Surrogate-model predictions

compound & symmetry & case & functional & remark & result \\
\hline
4H-SiC & - & complex of a Sn atom occupying a C site and a H atom at an interstitial site & ML-HSE06 & shallow levels aren't counted & (+1/-1) level measured from the valence band maximum 2.01 eV \\
θ-Al2O3 & C2/m & S on the O site beside an I_O substitution & ML-HSE06 & shallow levels aren't counted & ε(+1/-1) − E_V 6.07 eV \\
β-Si3N4 & - & nearest-neighbor pair of a chromium interstitial and a vacant nitrogen site & estimated HSE06 & shallow levels aren't counted & thermodynamic charge transition level (+1/0) from the valence band 2.26 eV \\
polar orthorhombic HfO2 & - & 1NN complex of Sr at a site normally held by Hf with the Fe-on-Hf substitution & ML-estimated HSE06 & shallow levels aren't counted & ε(-3/-4) − E_V 3.81 eV \\
rock-salt MgO & - & Sc on the Mg sublattice immediately neighbouring one Ge atom in place of a host Mg atom & estimated HSE06 & shallow levels aren't counted & location of ε(+3/+1) above the valence band edge 3.79 eV \\